Estimates, from a fitted model

Each compound, then its ML-estimated band gap [eV]
Rb<sub>2</sub>Ga<sub>2</sub>GeS<sub>6</sub>: 3.22
HEuO<sub>2</sub>: 3.69
Te<sub>0.92</sub>Zr<sub>0.08</sub>F<sub>4</sub>: 5.34
RhAs4: 0.46
Pb<sub>0.89</sub>Ag<sub>0.11</sub>Se [Fm-3m]: 0.32
Cs2NbSe4Tl: 2.18
Ba3F3BiSe3: 1.58
MgB<sub>2</sub>O<sub>3.76</sub>S<sub>0.24</sub>: 7.76
Li<sub>2</sub>HfMoO<sub>6</sub> [R3]: 3.27
Ag<sub>2</sub>S<sub>4</sub>SnHg: 1.38
K2Ba5W3O15: 3.91
BaMn<sub>1.8</sub>Zn<sub>0.2</sub>As<sub>2</sub>: 0.80
RbZn<sub>4</sub>In<sub>5</sub>S<sub>12</sub>: 2.69
S2C2OF3 [P-1]: 3.84
KTlSnSe<sub>3</sub>: 1.58
Co0.8Ca0.2ZrAl2O6: 3.35
Na<sub>6</sub>Cu<sub>0.98</sub>Ag<sub>0.02</sub>Sn<sub>2</sub>: 0.68
Eu2As1.1Sb0.9S5: 1.50
YAlAg<sub>2</sub>S<sub>4</sub>: 2.37
Ba<sub>2</sub>TiO<sub>3</sub>F<sub>2</sub>: 3.49
Ba0.08Eu1.92GeS4: 2.05
RbSc(TeO<sub>3</sub>)<sub>2</sub>: 3.92
Al<sub>3</sub>CF<sub>10</sub>: 8.58
La<sub>0.81</sub>Ti<sub>1.19</sub>N<sub>0.66</sub>O<sub>2.28</sub> [Imma]: 1.33
Si<sub>0.86</sub>Ge<sub>0.14</sub>S<sub>2</sub> [P-3m1]: 3.49
Al0.75Ga0.25P: 2.45
Sb<sub>5</sub>ClO<sub>7</sub>: 3.10
Li<sub>0.11</sub>H<sub>0.15</sub>Mn<sub>0.96</sub>Ni<sub>0.04</sub>O<sub>2.05</sub>: 1.36
Tl<sub>3</sub>Nb<sub>0.1</sub>Ta<sub>0.9</sub>Se<sub>4</sub>: 1.73
Na<sub>4</sub>N<sub>2</sub>O<sub>5</sub>: 3.21
Nd<sub>3</sub>MoO<sub>7</sub> [Cmcm]: 1.81
Ca<sub>2</sub>La<sub>0.04</sub>H<sub>13</sub>B<sub>2.96</sub>O<sub>13</sub>: 6.92